Al3Sc (111) in contact with VN (001)
functional: ML-r2SCAN+rVV10
remark: this method failed a lab check
work of separation: 1.66 J m-2

Na (110) in contact with zinc blende-structured SiC (110)
functional: ML-r2SCAN+rVV10
remark: this method failed a lab check
work of separation: 1.34 J m-2

Cd (0001) in contact with SrVO3 (110)
functional: ML-r2SCAN+rVV10
remark: this method failed a lab check
work of separation: 0.58 J m-2

Pt (001) in contact with W2C (111)
functional: ML-r2SCAN+rVV10
remark: this method failed a lab check
work of separation: 4.58 J m-2

Rh (001) in contact with Ta-terminated Ta2B (001)
functional: ML-r2SCAN+rVV10
remark: this method failed a lab check
work of separation: 6.35 J m-2

Sr (001) in contact with N-terminated MoN (11−20)
functional: ML-r2SCAN+rVV10
remark: this method failed a lab check
work of separation: 1.66 J m-2

Ga (010) in contact with TiO2-terminated BaTiO3 (001)
functional: ML-r2SCAN+rVV10
remark: this method failed a lab check
work of separation: 1.03 J m-2

Ce (111) in contact with NbC (110)
functional: ML-r2SCAN+rVV10
remark: this method failed a lab check
work of separation: 4.26 J m-2

Au(111) on NaCl(001) (rock salt structure)
functional: ML-r2SCAN+rVV10
remark: this method failed a lab check
work of separation: 0.41 J m-2

TiN (001) in contact with Si-terminated Mo3Si (110)
functional: ML-r2SCAN+rVV10
remark: this method failed a lab check
work of separation: 1.83 J m-2

Pd (111) in contact with W2C (111)
functional: ML-r2SCAN+rVV10
remark: this method failed a lab check
work of separation: 4.04 J m-2

Sr (111) in contact with MgWO4 (010)
functional: ML-r2SCAN+rVV10
remark: this method failed a lab check
work of separation: 1.15 J m-2

Sb (0001) in contact with SrMoO4 (112)
functional: ML-r2SCAN+rVV10
remark: this method failed a lab check
work of separation: 0.33 J m-2

CuAu(101) on Sb2O3(100) (valentinite structure)
functional: ML-r2SCAN+rVV10
remark: this method failed a lab check
work of separation: 0.47 J m-2

Tl (0001) in contact with LiTaO3 (11−20)
functional: ML-r2SCAN+rVV10
remark: this method failed a lab check
work of separation: 0.44 J m-2

Ta (110) in contact with YF3 (010)
functional: ML-r2SCAN+rVV10
remark: this method failed a lab check
work of separation: 0.66 J m-2